Approximate values: calculated results with some random noise added.

Approximate HSE puts the pair binding energy (positive if bound) for neutral pair from neutral constituents for a nearest-neighbor Al_Ga–Al_Ga pair in InGaZnO4 (P2/m, an ordered alloy) at about 0.10 eV.
Within the approximate r²SCAN approximation, the lowest energy found relative to the nearest-neighbour configuration for defects 4.63 Å apart in charge state -2 for a nearest-neighbor N_O–Al_Zr pair in monoclinic ZrO2 takes the value 0.0 eV.
For a substitutional gallium impurity at the amorphous-Ti0.50Si0.50-on-Si contact (sample 7, atomic plane 2, Si site 3, first shell of 1 Ti and 4 Si), the approximate r²SCAN (Ansatz, on VASP's structure) electron barrier height shift is 0.3 eV.
The approximate HSE value of the dopant energy in bulk In0.5Ga0.5P relative to bulk GaAs for S replacing As or P at the interface of In0.5Ga0.5P grown on GaAs(001) (1.56×10¹⁴ per cm²) is -0.08 eV.
The pair binding energy (positive if bound) for neutral pair from neutral constituents obtained with approximate HSE for F on S's site next to a vacancy of Mo in 2H-MoS2 (P63/mmc) is about 2.19 eV.
Method: approximate HSE; property: donor ionization energy (0/+1); structure: a nearest-neighbor Ge_Ga–C_O pair in β-Ga2O3; value: 0.81 eV.
For SiB3 (100) (Imma) deposited on FeGa3 (001) (P4_2/mnm), approximate r²SCAN+rVV10 gives the work of interfacial separation as about 2.97 J/m^2.
The approximate HSE functional places the pair binding energy (positive if bound) for neutral pair from neutral constituents for a nearest-neighbor H_i–Y_Zr pair in monoclinic ZrO2 (P2_1/c) at about 5.1 eV.
Our approximate r²SCAN estimate of the charge-state transition level (-2/-1) referenced to the VBM for a nearest-neighbor V_C–As_Si pair in 4H-SiC (P6_3mc) (remark: at or just beyond a band edge in HSE06) is 1.9 eV.
The pair binding energy (positive if bound) for neutral pair from neutral constituents for Si on C's site next to a vacancy of C in C (Fd-3m), according to approximate HSE, is 4.8 eV.
We report the approximate r²SCAN segregation energy relative to bulk silicon for P in place of Ge or Si at the interface of Si0.5Ge0.5 on Si(111) (0.65×10¹⁴ per cm²) (remark: the alloy is an ordered stand-in) as about -0.03 eV.
For Pnnm FeAs2(001) on P21/c Ba2Bi2O5(100), the work of interfacial separation at the approximate r²SCAN+rVV10 level of theory is 1.37 J/m^2.
The approximate HSE result for the charge-state transition level (+4/+8) under the CBM of a nearest-neighbor N_O–N_O pair in hexagonal La2O3 (P-3m1) (remark: the host may rearrange around N_O–N_O(+8); N_O–N_O(+8) may not be converged; N_O–N_O(+4) may not be converged; a level of N_O–N_O may be missing) is about 4.5 eV.
The table lists the approximate r²SCAN lowest energy found relative to the nearest-neighbour configuration for defects 3.23 Å apart in charge state 0 for a nearest-neighbor O_N–Cd_Ga pair in wurtzite GaN (P6_3mc) as about 0.60 eV.
For a nearest-neighbor Nb_Hf–Ba_Hf pair in monoclinic HfO2 (P2_1/c), the pair binding energy (positive if bound) for Fermi energy at the conduction band edge at the approximate HSE level of theory is -0.56 eV.
Our approximate HSE estimate of the migration barrier for 3D diffusion for V_Si-mediated O_Si diffusion in diamond-cubic Si (q = 0, unpaired electrons: 2) (remark: If the spin changes on the way, to 0 unpaired electrons, the barrier in r2SCAN could be as low as 1.97 eV; If the spin changes on the way, to 0 unpaired electrons, the barrier in HSE06 could be as low as 2.16 eV; In r2SCAN, in the smaller cell, this record's own spin lies at only 1.89 eV at the highest saddle of the path with 0 unpaired electrons) is about 2.43 eV.
The approximate HSE prediction for the pair binding energy (positive if bound) for Fermi energy at the valence band edge of a nearest-neighbor O_N–Ca_Al pair in wurtzite AlN (P6_3mc) is 1.09 eV.
